Learned estimates of DFT results for materials that may not exist (not calculations)

We ran ML-DFT (r2SCAN) on BaLaTcN₄ in P2₁/m, No. 11 and found that its mean electron effective mass is 1.5 m_e.
We ran ML-r2SCAN+rVV10 on K₂Mg₄GeI₄Cl₁₀ in P2/c, No. 13 and found that its mean electron effective mass is 1.4 m_e.